Machine-learning estimates, not calculations

formula  space group  system  method  result
ZnS  -  I(i)^-1, zinc-blende  ML-predicted HSE06  migration energy 0.65 eV
SiO2  -  interstitially diffusing Hf in charge state 0, α-quartz  estimated r2SCAN  migration barrier 1.21 eV
Si  Fd-3m  Mn migration by the interstitial mechanism, diamond-cubic, charge +3  surrogate HSE06  activation energy for migration 0.93 eV
ZnO  P63mc  As_i carrying total charge +1, wurtzite  ML-predicted HSE06  activation energy for migration 1.08 eV
CdTe  F-43m  substitutional Nb on the Cd sublattice diffusing with a Cd vacancy, q = -1, zinc-blende  ML-estimated r2SCAN  diffusion barrier 1.44 eV
YOF  R-3m  migration of interstitial Se, rhombohedral, charge 0  estimated HSE06  migration energy 1.3 eV
WSe2  P63/mmc  interstitial Ti diffusion, bulk 2H, charge 0  surrogate HSE06  activation energy for migration 1.47 eV
monoclinic HfO<sub>2</sub>  -  interstitial vanadium diffusion, net charge +5  estimated r2SCAN meta-GGA  migration barrier 2.13 eV
ZrO2  -  Ti_i with charge +1, tetragonal  ML-predicted r2SCAN  migration enthalpy 2.14 eV
Al2O3  R-3c  Se migration by the interstitial mechanism, corundum, charge 0  ML-HSE06  rate-limiting migration barrier 1.56 eV
CaF2  Fm-3m  interstitial Hf diffusion, fluorite-type, charge +2  ML-r2SCAN  migration barrier 1.91 eV
BAs  F-43m  Ge migration by the interstitial mechanism, zinc-blende, charge -2  estimated r2SCAN  migration enthalpy 1.68 eV
orthorhombic YF3  -  Se on the F site paired with a F vacancy, q = -2  ML-predicted HSE06  kinetic barrier to long-range diffusion 2.38 eV
Sc2O3  -  interstitial F in the +1 charge state, bixbyite  estimated r2SCAN  kinetic barrier to long-range diffusion 2.16 eV
GaN  P63mc  Ni_int [+1], wurtzite  ML-estimated r2SCAN  hopping barrier for long-range diffusion 0.88 eV
TaC  -  Cr_C + V_C complex, rock-salt  ML-predicted r2SCAN  migration barrier 4.35 eV